# Values estimated by a neural network for materials that may not exist

tetragonal GeSi2P4 (I-42m) by ML-DFT (r2SCAN) → shear modulus 51 GPa